Learned estimates of DFT results for possibly hypothetical materials (not first-principles results):

InAgMgCa (space group F-43m)
functional: ML-r2SCAN meta-GGA
imaginary dielectric function ε2 (interband only) at 1.5 eV: 26.3

Y3Ir2Cu (space group P4/mmm)
functional: ML-r2SCAN meta-GGA
imaginary dielectric function ε2 (interband only) at 1.5 eV: 17.3

TiZn2As2 (space group I4/mmm)
functional: ML-r2SCAN meta-GGA
imaginary dielectric function ε2 (interband only) at 1.5 eV: 18.0

Bi2PtSc6 (space group P-62m)
functional: ML-r2SCAN meta-GGA
imaginary dielectric function ε2 (interband only) at 1.5 eV: 19.4

Nd2Ni12P7 (space group Cmce)
functional: ML-r2SCAN meta-GGA
imaginary dielectric function ε2 (interband only) at 1.5 eV: 21.0

Nb3Cr6Cu6As5Au (space group Immm)
functional: ML-r2SCAN meta-GGA
imaginary dielectric function ε2 (interband only) at 1.5 eV: 26.7

BaGaGeAu (space group I4/mmm)
functional: ML-r2SCAN meta-GGA
imaginary dielectric function ε2 (interband only) at 1.5 eV: 19.4

CdSr (space group R-3c)
functional: ML-r2SCAN meta-GGA
imaginary dielectric function ε2 (interband only) at 1.5 eV: 10.9

Al3Ti2Zr3 (space group P63/mcm)
functional: ML-r2SCAN meta-GGA
imaginary dielectric function ε2 (interband only) at 1.5 eV: 27.2

Ti12As5 (space group I4/m)
functional: ML-r2SCAN meta-GGA
imaginary dielectric function ε2 (interband only) at 1.5 eV: 28.3

Co6UGe6 (space group P6/mmm)
functional: ML-r2SCAN meta-GGA
imaginary dielectric function ε2 (interband only) at 1.5 eV: 24.0

Ru6Pd9Y2Ca4 (space group R-3m)
functional: ML-r2SCAN meta-GGA
imaginary dielectric function ε2 (interband only) at 1.5 eV: 33.0

LaAg2Sn2 (space group I4/mmm)
functional: ML-r2SCAN meta-GGA
imaginary dielectric function ε2 (interband only) at 1.5 eV: 21.4

Zn6IrSc2 (space group P42/mnm)
functional: ML-r2SCAN meta-GGA
imaginary dielectric function ε2 (interband only) at 1.5 eV: 27.3

Y6Te2S (space group C2/m)
functional: ML-r²SCAN+rVV10
imaginary dielectric function ε2 (interband only) at 1.5 eV: 17.1

Au5ZnGe2 (space group Immm)
functional: ML-r2SCAN meta-GGA
imaginary dielectric function ε2 (interband only) at 1.5 eV: 29.7

ZnMg11Pr (space group C2/m)
functional: ML-r2SCAN meta-GGA
imaginary dielectric function ε2 (interband only) at 1.5 eV: 42.8

Co3Ga3In9NbCa8 (space group P1)
functional: ML-r2SCAN meta-GGA
imaginary dielectric function ε2 (interband only) at 1.5 eV: 28.1

Sr6Zn5In (space group Cmmm)
functional: ML-r2SCAN meta-GGA
imaginary dielectric function ε2 (interband only) at 1.5 eV: 11.3

Nb2TaN4 (space group I4/mmm)
functional: ML-r2SCAN meta-GGA
imaginary dielectric function ε2 (interband only) at 1.5 eV: 12.2

Nd2IrPdP2O2 (space group P-4m2)
functional: ML-r2SCAN meta-GGA
imaginary dielectric function ε2 (interband only) at 1.5 eV: 1.97

Sc2AlZn4Ag (space group Pmm2)
functional: ML-r²SCAN+rVV10
imaginary dielectric function ε2 (interband only) at 1.5 eV: 24.9

SnAlPt5 (space group P4/mmm)
functional: ML-r2SCAN meta-GGA
imaginary dielectric function ε2 (interband only) at 1.5 eV: 41.8

LaHf3Sc3Ti (space group Pmmn)
functional: ML-r2SCAN meta-GGA
imaginary dielectric function ε2 (interband only) at 1.5 eV: 28.0

V4ZnNi2Zr (space group I4/mmm)
functional: ML-r2SCAN meta-GGA
imaginary dielectric function ε2 (interband only) at 1.5 eV: 33.1

Ga2Mg3 (space group C2/c)
functional: ML-r2SCAN meta-GGA
imaginary dielectric function ε2 (interband only) at 1.5 eV: 38.7

Rh4Pd2CaSr (space group Amm2)
functional: ML-r2SCAN meta-GGA
imaginary dielectric function ε2 (interband only) at 1.5 eV: 30.2

NiY2GeP2 (space group P-6m2)
functional: ML-r2SCAN meta-GGA
imaginary dielectric function ε2 (interband only) at 1.5 eV: 16.0

AlZn2Ni4Co (space group P4/mmm)
functional: ML-r2SCAN meta-GGA
imaginary dielectric function ε2 (interband only) at 1.5 eV: 27.8

AlPd9Ca2 (space group P4/mmm)
functional: ML-r2SCAN meta-GGA
imaginary dielectric function ε2 (interband only) at 1.5 eV: 22.2

SnMg2Rh4Co (space group P4/mmm)
functional: ML-r2SCAN meta-GGA
imaginary dielectric function ε2 (interband only) at 1.5 eV: 29.1

Zr5Pu6K6Sb2S18 (space group I4/mmm)
functional: ML-r²SCAN+rVV10
imaginary dielectric function ε2 (interband only) at 1.5 eV: 4.17